## In$_{3}$Au$_{3}$Pd$_{2}$ (P$\bar{6}$2m, #189)
ML-r2SCAN results
K$_{0}$: 119 GPa

## Ag$_{14}$Ge$_{9}$S$_{4}$F$_{43}$ (P1, #1)
ML-r2SCAN results
modulus of rigidity (G): 7.0 GPa

## ordered Mg$_{5}$Zn$_{2}$Al$_{0.5}$Ga$_{0.5}$ (Pm, #6)
ML-r2SCAN results
heat of formation: -0.04 eV per atom

## YGe on CdTe(001)
ML-r²SCAN with HSE06 band edges results
remark: this method failed a lab check
Schottky barrier height for electrons: 0.18 eV

## TiMgLi$_{7}$K$_{3}$O$_{8}$(11$\bar{2}$) slab (C2/c, #15), from the bulk band edges
ML-r2SCAN results
ionization potential (IP): 4.06 eV

## PrCd (110) (Pm$\bar{3}$m)/Si$_{3}$N$_{4}$ (10$\bar{1}$0) (P6$_{3}$/m) stack
ML-r²SCAN+rVV10 with HSE06 band edges results
remark: this method failed a lab check; 4f levels left out
Schottky barrier height for electrons: 3.39 eV

## In$_{3}$Pt$_{4}$Ti (R$\bar{3}$m, #166)
ML-r2SCAN results
Drude plasma frequency: 4.12 eV

## MgCu2MoS5 (P1), interstitial S
ML-r²SCAN+rVV10 with HSE06 band edges results
remark: further charges may be stable
(0/-) thermodynamic transition level above the valence band edge: 1.46 eV

## a-Te$_{0.49}$Si$_{0.29}$Ge$_{0.22}$
ML-r2SCAN results
remark: a learned potential made the glass
total dielectric constant (electronic + ionic): 16.3

## scheelite-type potassium metaperiodate, H$_\text{i}$
ML-r²SCAN with HSE06 band edges results
remark: further charges may be stable
(+/0) thermodynamic transition level above the valence band edge: 2.92 eV

## C$_{24}$H$_{22}$N$_{4}$O$_{8}$S$_{2}$ (P$\bar{1}$, #2)
ML-r²SCAN+rVV10 results
K$_{0}$: 15.5 GPa

## AgHg2LaSe4 (I-42m)
ML-r²SCAN+rVV10, without spin-orbit coupling, over all directions results
electron effective mass m*: 0.106 mₑ

## SnAg$_{15}$Ga$_{3}$Al$_{7}$La$_{3}$ (P2$_{1}$/m, #11)
ML-r2SCAN results
heat of formation: -0.27 eV per atom

## AuNiCo$_{6}$ (P$\bar{6}$m2, #187)
ML-r2SCAN results
modulus of rigidity (G): 81 GPa

## Ga$_{4}$NbTi$_{3}$ (Pmma, #51), interstitial Ti diffusion, path: the easiest
ML-r²SCAN on a learned potential's paths results
diffusion barrier: 0.47 eV

## ordered Cs$_{0.5}$K$_{0.5}$PbSb (P3m1, #156)
ML-HSE06 results
estimated band gap: 0.57 eV